# Neural-network predictions for possibly hypothetical materials

We ran ML-r²SCAN+rVV10 on Ba₂In₂O₅(100) (Ima2)/BeF₂(101̄1) (P3₁21) (remark: this method failed a lab check) and found that its ideal work of separation (W_sep) is 1.47 J m⁻².
We ran ML-r²SCAN+rVV10 on a monoclinic Pm(NO₃)(OH)₂(100) slab [P2₁] (from the bulk band edges) (remark: 4f levels left out) and found that its ionization energy is 7.54 eV.
When monoclinic Sc₂Co₂Zn [C2/c] is calculated with ML-DFT (r2SCAN), the modulus of rigidity is 35.2 GPa.
We ran ML-r²SCAN+U on orthorhombic BaSrPbF₆ [Immm] and found that its heat of formation is -3.63 eV atom⁻¹.
We ran ML-DFT (r2SCAN) on CsLi2(OH)3 [P21/m] (at 300 K) and found that its κ_lat without phonon-isotope scattering is 1.61 W m⁻¹ K⁻¹.
When the KTaO₃/SrGeO₃ heterojunction on Ba₀.₅Pb₀.₅TiO₃(001) is calculated with an ML model of a dielectric-dependent hybrid+SOC (remark: this method failed a lab check), the conduction band offset ΔE_c (positive if lower in KTaO₃) is -1.35 eV.
When orthorhombic CsCuTe₄ [P2₁2₁2₁] is calculated with ML-r²SCAN+rVV10, quasi-harmonic to first order, the mean linear thermal expansion coefficient at 300 K from r2SCAN is 23.9 ppm/°C.
When Ca₃SiO(100) (Pnma)/MoSe₂(0001) (P6₃/mmc), lattice match 2 is calculated with ML-r²SCAN+rVV10 (remark: this method failed a lab check), the ideal work of separation (W_sep) is 0.69 J m⁻².
When the crystalline Nb₃AlN₄/HfO₂ interface, with 4.5 O/nm² at the interface is calculated with ML-DFT (r2SCAN) (remark: a learned potential made the glass; this method failed a lab check), the EWF is 4.46 eV.
When rhombohedral Tm₆TaO₁₂ [R3̄] is calculated with ML-DFT (r2SCAN) (remark: 4f levels left out), the predicted band gap is 0.00 eV.
When a monoclinic Sr₂La₂MgTi₃O₁₂(001) slab [P2₁/c] is calculated with ML-DFT (r2SCAN), the specific surface energy is 1.25 J m⁻².
When Sn5MoO13 [C2] is calculated with ML-hybrid DFT (HSE06) (remark: without LO-TO splitting), the highest-frequency Γ mode without LO–TO splitting is 846 1/cm.
We ran ML-r²SCAN with hybrid band edges on the Zn₀.₈Si₀.₂O₁.₂/4H-SiC insulator-semiconductor interface (remark: a learned potential made the glass; this method failed a lab check) and found that its conduction band discontinuity (Zn₀.₈Si₀.₂O₁.₂ minus 4H-SiC) is -0.98 eV.
When Ta4Mo7 [R-3m] is calculated with ML-DFT (r2SCAN), the modulus of rigidity is 101 GPa.
When In0.5Ga0.5Sb/GaAs0.0625Sb0.9375 on Hg0.1875Mg0.8125Se(110) is calculated with ML-HSE06+SOC (remark: this method failed a lab check), the conduction band offset ΔE_c (positive if lower in In₀.₅Ga₀.₅Sb) is 0.20 eV.
We ran ML-r²SCAN with hybrid band edges on amorphous Ga0.9Hf0.1O1.33N0.15 on 4H-SiC (remark: a learned potential made the glass; this method failed a lab check) and found that its conduction band discontinuity (Ga₀.₉Hf₀.₁O₁.₃₃N₀.₁₅ minus 4H-SiC) is -0.84 eV.
We ran ML-r²SCAN+rVV10 on the interface between Zn(0001) and PtCoO₂(112̄0) (delafossite type) (remark: this method failed a lab check) and found that its separation work is 1.75 J m⁻².
We ran ML-r²SCAN+rVV10 on triclinic CsYMnZnSe₃S [P1̄] (remark: without LO-TO splitting) and found that its highest-frequency Γ mode without LO–TO splitting is 317 1/cm.
When Fd-3m Si(111) on F-43m BN(100) is calculated with ML-r²SCAN+rVV10 with HSE06 band edges, the valence band offset ΔE_v (positive if lower in BN) is 2.41 eV.
We ran ML-hybrid DFT (HSE06) on amorphous Ga9Ge12Te79 (remark: a learned potential made the glass) and found that its predicted band gap (tail states excluded) is 1.24 eV.
We ran ML-r²SCAN+rVV10 on an isolated Ga impurity in orthorhombic Sb [Cmce] and found that its solution energy relative to the elemental solute is 0.17 eV.
We ran ML-r²SCAN+rVV10 on rhombohedral Al₃PTe₂ [R3m] and found that its predicted band gap is 0.71 eV.
We ran ML-r²SCAN+rVV10 with HSE06 band edges on 1L-HfS₂ in contact with RuAl(110) (remark: this method failed a lab check) and found that its Schottky barrier Φ_n is 0.46 eV.
We ran an ML model of a dielectric-dependent hybrid+SOC on SrHfO3/LaAl0.5Y0.5O3 on LaAl0.5Y0.5O3(001) (remark: this method failed a lab check) and found that its conduction band offset ΔE_c (positive if lower in SrHfO₃) is 0.81 eV.